# Values estimated by a neural network for known or invented materials (not calculations)

amorphous Ge78Y14Mg8 oxynitride with 23% N
functional: an ML model of a learned potential
mass density: 4.06 g cm⁻³

Ca2BiNbO6 [P3m1]
functional: ML-r2SCAN
B0: 90 GPa

Pt [Fm-3m], dilute Ga solute
functional: ML-r2SCAN
solution energy referenced to the solute's elemental chemical potential: -1.84 eV

NiCo3Ga4 [R-3m]
functional: ML-r2SCAN
B0: 174 GPa